Estimates, from a fitted model

Each compound, then its ML-estimated linear thermal expansion coefficient [10⁻⁶/K]
VC0.18N0.82 8.6
GaSc3O6 9.1
Mg2Rb6O5 23.1
K5Ga3Se7 23.4
NiNdEuO4 9.6
Au23Lu6 14.4
Sn3NiCa2 16.5
In6Sn0.05Te10Pb0.95 13.8
Tl2MoGe3O9 8.7
Mg2Sb0.95Bi0.05 21.2
Na0.94Ti0.11Ni0.89O2 13.7
Rb2PtSe2 25.1
Au0.74Rh0.26 12.7
Ca2Gd2O5 11.1
CoSmC2 8.9
BeCr2Te4 11.1
V2Mn2Ho2Tb2O15 5.7
ScSi4Se18N 17.2
NbLuBa2O6 7.5
Ge0.96Si0.04O2 7.5
GeC (Cmc21, #36) 3.4
KGaTe2 27.5
Na0.98Fe0.19Co0.81O2 11.6
Mn0.96Zn0.04O 12.2
CeGeO4 5.9
CaCu3Ti3.64Fe0.36O12 9.4
DyAl3O12P4 8.1
Tl2Cr2S3O12 14.6
TlTeC3F2 24.6
BeP1.92As0.08O6 11.8
Be13Pr (Fm-3c, #226) 8.3
ScTi6SiC4 (P63/mmc, #194) 8.9